Task: estimate the ML-r2SCAN+rVV10 result for the (010) surface of Rb2GdScO4 [#13].
Answer: surface energy per unit area 0.69 J/m²

Q: What does ML-r2SCAN meta-GGA give for YAs6Al [#123]?
A: The plasma energy is 4.44 eV.

Q: What does ML-r2SCAN+rVV10 give for the (100) surface of ordered SnTe0.0625Se0.75S0.1875 [#82] (from the bulk band edges)?
A: The ionization energy is 4.72 eV.

Task: estimate the ML-r2SCAN meta-GGA result for the diamond(100)/Hf2Si interface.
Answer: interface energy E_int 3.58 J/m²

Task: estimate the ML-r2SCAN+rVV10 result for a-As3Te2 (remark: a learned potential made the glass).
Answer: Young's modulus 21.4 GPa

Q: What does ML-r2SCAN+rVV10 with HSE06 band edges give for Pd13Te3(110) on a Ba4Sb2O(001) substrate (remark: this method failed a lab check)?
A: The n-type SBH is 0.45 eV.

Task: estimate the ML-r2SCAN with HSE06's shift result for amorphous Zr54Hf38Ba8 oxynitride with 64% N (remark: a learned potential made the glass; this method failed a lab check).
Answer: predicted band gap energy by the Tauc method 2.85 eV

Q: What does ML-r2SCAN+rVV10 with HSE06 band edges give for Au(111) on a LaBr3(10-10) substrate (remark: this method failed a lab check)?
A: The n-type SBH is 1.66 eV.

Task: estimate the ML-r2SCAN+rVV10 result for the (111) surface of BeTe [#205].
Answer: surface energy per unit area 0.32 J/m²

Task: estimate the ML-r2SCAN meta-GGA result for Mg2Sn5As8 [#123].
Answer: incompressibility 53 GPa

Q: What does ML-r2SCAN meta-GGA give for amorphous Ge75Mo16La9 oxide (remark: a learned potential made the glass)?
A: The static k value is 8.0.

Q: What does ML-r2SCAN with HSE06 band edges give for Se-site N (N(Se)) in RuMo2Se4 [#2] (remark: further charges may be stable)?
A: The charge-state transition level (-/0) referenced to the VBM is 0.32 eV.

Q: What does ML-r2SCAN meta-GGA give for Fr2Zr(VO4)2 [P-3m1]?
A: The me* is 1.49 m₀.

Q: What does ML-r2SCAN meta-GGA give for the (111) surface of La2AlO2(O2) [#12]?
A: The ionization energy is 3.17 eV.

Task: estimate the ML-HSEsol result for TiPdSi [#216].
Answer: formation energy -0.77 eV/atom

Q: What does ML-r2SCAN meta-GGA give for one tin and one sulfur atom with their lattice sites swapped in Sn2S [#74] (charge: 0)?
A: The antisite pair formation energy (nearby sites) is 1.31 eV.